Machine-learning estimates, not calculations

Within ML-r²SCAN+rVV10, the ZrB12(100) (Fm-3m)/Ni2Ge(001) (Pnma) interface is found to have a work of separation of 4.15 J/m^2.